Crystal & Space group & System & Theory & Remark & Result \\
\hline
Sr3Ti2O7 & #139 & - & ML-r2SCAN, without spin-orbit coupling, over all directions & - & average electron effective mass 0.66 mₑ \\
KCuIrO4 & #187 & - & ML-r2SCAN+U & - & plasma energy ħω_p 1.71 eV \\
amorphous germanium-antimony-tellurium-selenium (26 at.% Ge, 15 at.% Sb, 27 at.% Te and 32 at.% Se) & - & - & an ML model of a learned potential & - & volumetric mass density 5.07 g/cc \\
Th3Mg2C2 & #139 & - & ML-DFT (r2SCAN) & - & shear modulus μ 41.3 GPa \\
TiN(001) on top of YVO4(100) & - & - & ML-r2SCAN+rVV10 with HSE06 band edges & - & n-SBH 0.15 eV \\
RbKMoSe4 & #11 & molybdenum vacancy diffusion, ion charge: 2, path: the easiest & ML-HSE06 on a learned potential's paths & - & migration energy 1.09 eV \\
BaAsS3(100) surface & #33 & - & ML-RPBE & - & CO adsorption energy using the revised PBE functional of Hammer, Hansen and Nørskov -0.12 eV \\
MnNbAs & F-43m & - & ML-r2SCAN+rVV10 & - & shear modulus μ 73 GPa \\
Pt(111) on top of La-terminated La2SiO5(010) & - & - & ML-r2SCAN+rVV10 with HSE06 band edges & - & n-SBH 3.38 eV \\
Cr5PbTe5 & #12 & - & ML-r2SCAN, quasi-harmonic to first order & - & r2SCAN-calculated average linear thermal expansivity at T = 300 K 17.2 ppm/°C \\
BaCuLiS3 & #63 & - & ML-DFT (r2SCAN) & - & predicted VBM–CBM gap 0.00 eV \\
CuAl2 on BAs(110) & - & - & ML-DFT (r2SCAN) & - & specific interfacial energy 1.15 J m-2 \\
BaSnO3 & Pm-3m & C on O's site, in the growth that favours it most & ML-r2SCAN with HSE06 band edges & further charges may be stable & energy of defect formation with the Fermi level at the gap centre 3.32 eV \\
Mn4AsPo3 & #187 & - & ML-DFT (r2SCAN) & - & bulk modulus B0 44.4 GPa \\
MoY on amorphous HfSiO4, with 7 O/nm² at the interface & - & - & ML-DFT (r2SCAN) & a learned potential made the glass & W_sep (unrelaxed) 2.39 J m-2 \\
Ba2CeAg2S5 & #12 & T = 300 K & ML-r2SCAN+rVV10 & - & κL (isotopically pure) 1.34 W/m-K \\